Estimated by a model fitted to DFT

Crystal; Case; Functional; Result
4H-carborundum; vanadium on the Si site neighboring an interstitial Cr atom; estimated HSE06; association energy (Fermi level at the conduction band minimum, energy cost of separating the pair) 1.05 eV
zircon-type hafnium(IV) silicate; Ta–H defect pair (Ta_Si–H_i); ML-HSE06; association energy ((Ta_Si-H_i)[2−] from Ta_Si[1−] + H_i[1−], energy cost of separating the pair) 0.71 eV